These calculated values have been blurred a little, so none is exact.

Approximate r2SCAN+rVV10 with HSE06 band edges puts the conduction-band offset (WTeSe minus WSi2N4) for WTeSe on WSi2N4 at about -0.90 eV.
If you need the conduction-band offset (GeH minus BiTeI) for monolayer GeH stacked on monolayer BiTeI (remark: unreliable, as it has next to no gap), approximate r2SCAN+rVV10 with HSE06 band edges gives about 2.3 eV.
Method: approximate r2SCAN+rVV10 with HSE06 band edges; property: conduction-band offset (InSe minus WTeS); structure: monolayer InSe stacked on monolayer WTeS; value: 0.11 eV.
Q: What is the approximate r2SCAN+rVV10 with HSE06 band edges conduction-band offset (ZnPS3 minus arsenene) for monolayer ZnPS3 stacked on monolayer arsenene? A: 0.25 eV.
According to approximate r2SCAN+rVV10 with HSE06 band edges, the conduction-band offset (TeO2 minus WSe2) for monolayer TeO2 stacked on monolayer WSe2 equals about 0.7 eV.
What does approximate r2SCAN+rVV10 with HSE06 band edges give for the conduction-band offset (CaFI minus PtSSe) of monolayer CaFI stacked on monolayer PtSSe? 2.06 eV.
